formula, symmetry, system, functional, remark, result
ZrNiAl, Pnma, -, ML-r2SCAN meta-GGA, -, plasma energy ħω_p 3.25 eV
P4N4Br8, P42/n, -, ML-r²SCAN+rVV10, -, ΔH_f -0.37 eV atom⁻¹
TiN(001)/SnO2-ended BaSnO3(001) (cubic perovskite structure), -, -, ML-r²SCAN+rVV10, this method failed a lab check, ideal work of separation (W_sep) 2.03 J/m²
CoSi15B8P8(11-2) surface, C2, -, ML-r2SCAN meta-GGA, -, surface energy γ 1.60 J/m²
Sc3CoC4 contact to SiGe(100), -, -, ML-r2SCAN meta-GGA, -, interface energy 0.23 J/m²
Hf3FeGa3, C2, -, ML-r2SCAN meta-GGA, -, resistivity ρ at 300 K 103 μΩ·cm
Hf(0001)/single-layer HfSe2, -, -, ML-r²SCAN+rVV10 with HSE06 band edges, this method failed a lab check, barrier height Φ_Bn 0.22 eV
amorphous SiO2/HfO2 interface modified by a layer of tellurium oxide, -, -, ML-r2SCAN meta-GGA, a learned potential made the glass; this method failed a lab check; the HfO2 is largely crystalline, Vth change -0.913 V
Ti3Ga on Si(110), -, -, ML-r2SCAN meta-GGA, -, interface energy -0.01 J/m²
AlGaAs2(100) [zincblende (110)]/BaTe(100) heterojunction, -, -, ML-r²SCAN+rVV10 with HSE06 band edges, -, hole barrier from AlGaAs2 into BaTe 0.32 eV
MgV2Ru3, P-3m1, -, ML-r2SCAN meta-GGA, -, bulk modulus 222 GPa
LiCoTiTe4, Imma, -, ML-r²SCAN+U, -, predicted bandgap energy 0.00 eV
MgSc3GeN5, P3m1, -, ML-HSE06 hybrid DFT, -, predicted bandgap energy 1.11 eV
Cs2CuScCl6, Pnma, interstitial Cl, ML-r²SCAN+rVV10 with HSE06 band edges, further charges may be stable, transition level ε(-/0) measured from the VBM 1.18 eV
ordered Na0.2K0.8F, I4/m, H_i, "an ML model of the study of a defect (r²SCAN+rVV10, against HSE06's band edges)", further charges may be stable, "formation energy of the defect with the Fermi level at mid-gap, under growth conditions that favour it 1.46 eV"
β-AlGaO3/β-Al0.75In0.5Ga0.75O3 heterojunction on a (010) β-Al0.5Ga1.5O3 substrate, -, -, an ML model of a dielectric-dependent hybrid+SOC, this method failed a lab check, electron barrier from β-AlGaO3 into β-Al0.75In0.5Ga0.75O3 -1.24 eV
"amorphous tin-selenium-sulfur (20 at.% Sn, 56 at.% Se and 24 at.% S)", -, -, ML-HSE06 hybrid DFT, a learned potential made the glass, predicted electronic band gap ignoring tail states 1.99 eV
Sr2ZnMoO6, I4/m, H_i, ML-HSE06 hybrid DFT, further charges may be stable, transition level ε(0/+) measured from the VBM 3.10 eV
ZnCdSe (Zn fraction 0.375)/InAlSb (In fraction 0.5625) heterojunction on a (001) GaSb substrate, -, -, ML-HSE06+SOC, this method failed a lab check, electron barrier from Zn0.375Cd0.625Se into In0.5625Al0.4375Sb 0.86 eV
TaC(100)/single-layer SnS, -, -, ML-r²SCAN+rVV10, -, W_ad (unrelaxed) 0.83 J/m²
Ba2Au(AsO4)2(001) surface, C2/m, from the bulk band edges, ML-r2SCAN meta-GGA, -, ionization energy 5.60 eV
VWNi6(30-32) surface, P-62m, -, ML-RPBE, -, ΔE_N (RPBE) -1.00 eV
FeB12S11O54, P1, -, ML-HSE06 hybrid DFT, -, predicted bandgap energy 2.26 eV
Li4CaMg3ZnSb3Pd4, Amm2, -, ML-r2SCAN meta-GGA, -, resistivity ρ at 300 K 21.1 μΩ·cm
SrZrO3/La0.5Bi0.5ScO3 on SrTiO3(001), -, -, an ML model of a dielectric-dependent hybrid+SOC, this method failed a lab check, hole barrier from SrZrO3 into La0.5Bi0.5ScO3 -1.33 eV
AlCu2BiP3Se10, C2, -, ML-GW (G0W0 from r²SCAN), -, predicted bandgap energy 1.29 eV
ZnCu3Si3Ag3Hg2S12, I222, -, ML-r2SCAN meta-GGA, -, electronic contribution to the dielectric constant 7.19
CuHfSnO5(100) surface, Cmc21, -, ML-r²SCAN+rVV10, -, ionization energy 6.55 eV
ScO(NO3), I4, Zr_Sc, ML-DD-RSH-CAM, further charges may be stable, transition level ε(0/+) measured from the VBM 5.57 eV
Rb2NaLuBr6, Fm-3m, -, ML-r²SCAN+rVV10, -, effective mass of electrons 0.67 m₀
SrSc2OsSn, P1, -, ML-r2SCAN meta-GGA, -, ΔH_f -0.47 eV atom⁻¹
Cd(0001)/CaWO4(001) (scheelite structure), -, -, ML-r²SCAN+rVV10 with HSE06 band edges, -, barrier height Φ_Bn 0.90 eV